Surrogate-model predictions

According to surrogate r²SCAN+rVV10, yttrium orthoaluminate (110) [Pnma]/aluminum nitride (10-10) [P63mc] has a work of separation of 2.71 J/m².

According to surrogate r²SCAN+rVV10, Im-3 IrAs3(110) on Fm-3m K2Te(110) has a work of separation of 0.9 J/m².